# Neural-network predictions

When BiSbI3Br3 (001) (C2, no. 5) (from the bulk band edges) is calculated with ML-r2SCAN+rVV10, the ionization energy is 6.47 eV.
We ran ML-r2SCAN+rVV10 on Pt(001) deposited on YTaO4(010) (M′-fergusonite type) (remark: this method failed a lab check) and found that its work of separation is 0.85 J/m².
We ran ML-r²SCAN on W7MoSi16O48 (C2, no. 5) and found that its formation energy is -2.64 eV per atom.
When a rhombohedral LaAlO3(01-12)/hexagonal NbN(10-11) stack is calculated with ML-r2SCAN+rVV10 (remark: this method failed a lab check), the work of separation is 2.61 J/m².